# ML estimates for materials that may not exist (not first-principles results)

Calculations on Ca2YInO (P4/mmm) with ML-r2SCAN yield a stiffness coefficient c<sub>13</sub> of 34 GPa. Calculations on MgTiGeO<sub>5</sub> (C2/c, #15) with ML-r2SCAN yield a stiffness coefficient c<sub>13</sub> of 79 GPa.